1. Zr3Sn on amorphous HfSiO4, with 4.5 O/nm² at the interface: ML-r2SCAN (remark: a learned potential made the glass) unrelaxed work of separation 2.13 J/m²
2. GeS [Pnma], S migration by the vacancy mechanism, charge: -2, path: the easiest: ML-r2SCAN+rVV10 on a learned potential's paths migration barrier 0.72 eV
3. NaNb2O5 [Cmmm]: ML-HSE06 predicted band gap 0.00 eV
4. Nb(110) on cubic perovskite-type KTaO3(110): ML-r2SCAN+rVV10 with HSE06 band edges electron barrier -0.39 eV
5. intermetallic Ca2MnAl3Cu4 [P-4m2], neutral vacancy on the Ca sublattice (VCa), Ca-rich limit: ML-r2SCAN formation energy 3.02 eV
6. Ge2C [P43212]: ML-r2SCANh (remark: without LO-TO splitting) highest zone-center phonon 762 cm⁻¹
7. Si4H12N6 [P21/c]: ML-r2SCAN+rVV10 hole mass 3.05 m_e
8. GaAs/Si on Si(001): ML-HSE06 + spin-orbit coupling (remark: this method failed a lab check) hole barrier from the first layer into the second 0.53 eV
9. Ir [P63/mmc], dilute Ni solute: ML-r2SCAN heat of solution from its element 0.20 eV
10. crystalline MoNbN2 on amorphous ZrO2, with 2 O/nm² at the interface: ML-r2SCAN (remark: a learned potential made the glass) unrelaxed work of separation 3.71 J/m²
11. amorphous SiO2/HfO2 with an oxide layer of 75% Mg and 25% In: ML-r2SCAN (remark: a learned potential made the glass; this method failed a lab check; the HfO2 is largely crystalline) threshold shift -0.320 V
12. Sc21Ta7C26 (scandium tantalum carbide) [P4332], (210) slab: ML-r2SCAN work function 3.50 eV